Q: What does ML-DFT-PBEsol give for Pd<sub>2</sub>ScO<sub>4</sub> (space group I4<sub>1</sub>/a, #88)?
A: The shear elastic modulus is 63 GPa.

Q: What does ML-DFT (r2SCAN) give for Ti<sub>3</sub>In<sub>7</sub> (space group C2/m, #12)?
A: The shear elastic modulus is 43.6 GPa.

Q: What does ML-DFT (r2SCAN) give for Hf<sub>4</sub>Zr<sub>2</sub>Sc<sub>3</sub>P<sub>6</sub>Au<sub>3</sub> (space group P6<sub>3</sub>/mmc, #194)?
A: The shear elastic modulus is 63 GPa.

Task: estimate the ML-DFT (r2SCAN) result for ZnCuPd<sub>2</sub> (space group Pmc2<sub>1</sub>, #26).
Answer: shear elastic modulus 52 GPa